Within ML-r²SCAN+rVV10 shifted to the HSE06 gap, C6H14Cl3N2NaO8 in P-1 is found to have a birefringence at long wavelengths of 0.210.
Within ML-r²SCAN shifted to the HSE06 gap, ordered Rb0.5Na0.5LiSO4 in R3c is found to have a birefringence at long wavelengths of 0.0043.
InScO3 in P6_3/mmc was studied in ML-r²SCAN shifted to the HSE06 gap, where its birefringence at long wavelengths equals 0.039.
Within ML-r²SCAN shifted to the HSE06 gap, ordered K1.5Rb0.5MoH4O2 in Ama2 is found to have a birefringence at long wavelengths of 0.029.
Within ML-r²SCAN+U shifted to the HSE06 gap, SrMn2(PO4)2 in P1 is found to have a birefringence at long wavelengths of 0.0127.
Within ML-r²SCAN+rVV10 shifted to the HSE06 gap, Hg2Tl2Se5 in P-3m1 is found to have a birefringence at long wavelengths of 0.39.
Within ML-r²SCAN+rVV10 shifted to the HSE06 gap, C18H14O2 in P-1 is found to have a birefringence at long wavelengths of 0.55.
MnPtSCl3O3 in P-31c was studied in ML-r²SCAN+U shifted to the HSE06 gap, where its birefringence at long wavelengths equals 0.126.
AuGe(AsO4)2 in C2/m was studied in ML-r²SCAN shifted to the HSE06 gap, where its birefringence at long wavelengths equals 0.182.
Tl2GeBr2F4 in C2/m was studied in ML-r²SCAN+rVV10 shifted to the HSE06 gap, where its birefringence at long wavelengths equals 0.122.
Within ML-r²SCAN shifted to the HSE06 gap, K2MnTeO6 in R3 is found to have a birefringence at long wavelengths of 0.149.
Within ML-r²SCAN+rVV10 shifted to the HSE06 gap, Tl2C2SeN2Cl8 in P-31m is found to have a birefringence at long wavelengths of 0.201.
Fr2PuI2Cl4 in C2/m was studied in ML-r²SCAN+rVV10 shifted to the HSE06 gap, where its birefringence at long wavelengths equals 0.129.
C16H8Br2As2 in Cc was studied in ML-r²SCAN+rVV10 shifted to the HSE06 gap, where its birefringence at long wavelengths equals 0.30.
Zr2MoO6 in P-1 was studied in ML-r²SCAN+U shifted to the HSE06 gap, where its birefringence at long wavelengths equals 0.29.
ordered Ba1.5Ca1.5As2Po in P-62m was studied in ML-r²SCAN+rVV10 shifted to the HSE06 gap, where its birefringence at long wavelengths equals 0.36.
Within ML-r²SCAN+rVV10 shifted to the HSE06 gap, C18H12O6YS4 in P-1 is found to have a birefringence at long wavelengths of 0.66.
Y3Sc2Bi5O15 in R-3m was studied in ML-r²SCAN shifted to the HSE06 gap, where its birefringence at long wavelengths equals 0.051.
Y2NiPdSb2 in Pm was studied in ML-r²SCAN shifted to the HSE06 gap + spin-orbit coupling, where its birefringence at long wavelengths equals 0.029.
Within ML-r²SCAN+U shifted to the HSE06 gap, Na3HfCl7 in P2_1 is found to have a birefringence at long wavelengths of 0.0072.
Within ML-r²SCAN+rVV10 shifted to the HSE06 gap, Rb2EuBr4 in Pbam is found to have a birefringence at long wavelengths of 0.0162.
Within ML-r²SCAN shifted to the HSE06 gap, AgB3O6 in P2/m is found to have a birefringence at long wavelengths of 0.84.
Within ML-r²SCAN+U shifted to the HSE06 gap, LiTi2FeW2O12 in P4/n is found to have a birefringence at long wavelengths of 0.085.
Sc2SnSe4 in C2/m was studied in ML-r²SCAN+rVV10 shifted to the HSE06 gap, where its birefringence at long wavelengths equals 0.208.
C7H4CuNO5 in P2_1/c was studied in ML-r²SCAN+rVV10 shifted to the HSE06 gap, where its birefringence at long wavelengths equals 0.32.
Rb2TiMo6O15 in Cc was studied in ML-r²SCAN shifted to the HSE06 gap, where its birefringence at long wavelengths equals 0.249.
Within ML-r²SCAN shifted to the HSE06 gap, ordered Rb4Zn3Si1.5Sn1.5As9 in P-1 is found to have a birefringence at long wavelengths of 0.32.
Within ML-r²SCAN+rVV10 shifted to the HSE06 gap, Ca2S3 in Fmmm is found to have a birefringence at long wavelengths of 0.245.
ZnH2 in P42/mnm was studied in ML-r²SCAN shifted to the HSE06 gap, where its birefringence at long wavelengths equals 0.048.
NaBa2MoO5 in Immm was studied in ML-r²SCAN+U shifted to the HSE06 gap, where its birefringence at long wavelengths equals 0.115.
Rb2Zn2Be2Si3O11 in P-1 was studied in ML-r²SCAN shifted to the HSE06 gap, where its birefringence at long wavelengths equals 0.0155.
BiInSe3 in Pna2_1 was studied in ML-r²SCAN shifted to the HSE06 gap, where its birefringence at long wavelengths equals 0.114.